Calculated results with some random noise added

Compound & Symmetry & System & Theory & Remark & Result \\
\hline
bromellite (beryllium oxide) & - & complex of lithium substituting for beryllium and boron substituting for beryllium (LiBe–BBe) & approximate hybrid DFT (HSE06) & - & association energy (positive means attraction) for p-type limit, E$_{F}$ = E$_{v}$ -0.15 eV \\
β-Ga2O3 & C2/m & F on O's site next to Zr on Ga's site & approximate hybrid DFT (HSE06) & F_O–Zr_Ga(0) has rearranged away from the named sites; at or just beyond a band edge in HSE06 & (2+/0) transition level above the valence band 3.85 eV \\